Surrogate-model predictions

Pnna GeAsSe(001) on Fm-3m PbSe(100) by ML-r2SCAN+rVV10 => work of separation 0.3 J/m²